Estimated by a model fitted to DFT

HfZrO4 (Pc), Sc on Hf's site next to W on Zr's site, an ordered alloy / estimated DFT-HSE06 (remark: shallow levels aren't counted) / transition level (5-/4-) above E<sub>v</sub>: 5.5 eV